Properties predicted by machine learning.

ML-r²SCAN+rVV10 run on Ge–As–Se glass (41 at.% Ge, 6 at.% As and 53 at.% Se) (remark: a learned potential made the glass) finished: Young's modulus = 25.2 GPa
ML-r²SCAN+rVV10 run on B0.45Bi0.22Si0.21Ta0.12Ox glass (remark: a learned potential made the glass) finished: Young's modulus = 49.1 GPa
ML-r²SCAN+rVV10 run on amorphous Zr57Al43 oxide (remark: a learned potential made the glass) finished: Young's modulus = 146 GPa
ML-r²SCAN+rVV10 run on Nb–Ge–Sb–S glass (17 at.% Nb, 4 at.% Ge, 25 at.% Sb and 54 at.% S) (remark: a learned potential made the glass) finished: Young's modulus = 30.0 GPa
ML-r²SCAN+rVV10 run on Nb–Sb–Se glass (7 at.% Nb, 50 at.% Sb and 43 at.% Se) (remark: a learned potential made the glass) finished: Young's modulus = 25.2 GPa
ML-r²SCAN+rVV10 run on amorphous Sb25Se30Sr45 (remark: a learned potential made the glass) finished: Young's modulus = 35.2 GPa
ML-r²SCAN+rVV10 run on Ti0.5Zr0.4W0.1Ox glass (remark: a learned potential made the glass) finished: Young's modulus = 117 GPa
ML-r²SCAN+rVV10 run on amorphous In67Al22Ga11 oxide (remark: a learned potential made the glass) finished: Young's modulus = 114 GPa
ML-r²SCAN+rVV10 run on Ag–Ge–Te glass (24 at.% Ag, 26 at.% Ge and 50 at.% Te) (remark: a learned potential made the glass) finished: Young's modulus = 33.5 GPa
ML-r²SCAN+rVV10 run on amorphous H40Ge40Cu20 at 1.970 g/cm³ (remark: a learned potential made the glass) finished: Young's modulus = 63 GPa
ML-r²SCAN+rVV10 run on amorphous B59Hf41 oxynitride with 30% N (remark: a learned potential made the glass) finished: Young's modulus = 108 GPa
ML-r²SCAN+rVV10 run on HfYOx glass (Hf:Y = 83:17) (remark: a learned potential made the glass) finished: Young's modulus = 144 GPa
ML-r2SCAN run on Ni–Fe–P glass (47 at.% Ni, 31 at.% Fe and 22 at.% P) (remark: a learned potential made the glass; the modulus is about 15% above a fully relaxed glass's) finished: Young's modulus = 130 GPa
ML-r²SCAN+rVV10 run on Ge–Si–Sb–S glass (51 at.% Ge, 6 at.% Si, 9 at.% Sb and 34 at.% S) (remark: a learned potential made the glass) finished: Young's modulus = 46.5 GPa
ML-r2SCAN run on amorphous Fe78Nb6Si9W7 (remark: a learned potential made the glass; the modulus is about 15% above a fully relaxed glass's) finished: Young's modulus = 153 GPa
ML-r²SCAN+rVV10 run on Al0.66Y0.22Zr0.12Ox glass (remark: a learned potential made the glass) finished: Young's modulus = 136 GPa